README: all listed values are machine-learned estimates of what the stated method would give and should not be cited as calculations or measurements. Some random noise has been added.

With exchange and correlation described by surrogate r2SCAN+rVV10, the interfacial work of separation for Ag(001) in contact with tungsten carbide-structured TaN(10$\bar{1}$0) across an interface containing an amount of S equivalent to 0.27 ML (remark: this method has passed no lab check, and failed one on pairs that react) is 1.2 J m⁻².
The surrogate r2SCAN+rVV10 number for the work of separation (relaxed separated slabs minus the joined interface, per unit area, with the impurity on its preferred side) of an overlayer of Mo(110) on CaO(110) with 4.6 atoms/nm² of O at the buried interface (remark: this method failed a lab check: a work of adhesion's change between two substrates) is 1.7 J m⁻².
Method: surrogate r2SCAN meta-GGA; property: relaxed work of adhesion; structure: Ta$_2$C(01$\bar{1}$2) coated with Zn(0001), with 5.5e14 B atoms per square centimetre at the boundary (remark: not checked against measurements); value: 2.26 J m⁻².
Within surrogate r2SCAN meta-GGA, the relaxed adhesion energy (work per area to split the interface, minimized over which surface keeps the impurity) for Li(110) deposited over Cl at a dose of 6.0e14 cm^-2 on Nb-terminated NbB$_2$(0001) (remark: not checked against measurements) comes to about 0.8 J m⁻².
As for PtCoO$_2$(01$\bar{1}$2) covered first with 2.9e14 Cl atoms per square centimetre and then with Pt(001) (remark: this method has passed no lab check, and failed one on pairs that react), the relaxed separation work with surrogate r2SCAN+rVV10 comes out at 0.8 J m⁻².
Surrogate r2SCAN meta-GGA puts the work of adhesion (energy per area to part the interface into relaxed surfaces, leaving the impurity where the energy is lower) for Bi(0001) bonded to CoSi$_2$(110) with Cr at an areal density of 9.2 nm^-2 in between (remark: not checked against measurements) at 1.26 J m⁻².
Checked the surrogate r2SCAN+rVV10 relaxed separation energy per unit area for Pt(001) deposited over Mg at a coverage of 1 ML on PtCoO$_2$(11$\bar{2}$0) (remark: this method has passed no lab check, and failed one on pairs that react) and got 3.3 J m⁻².
For reference, the surrogate r2SCAN+rVV10 work of separation (relaxed, with the impurity staying on whichever surface gives the lower energy) for RuAl(110) bonded to NiGe(011) with 9.1 atoms/nm² of B in between (remark: this method has passed no lab check, and failed one on pairs that react) is 2.9 J m⁻².
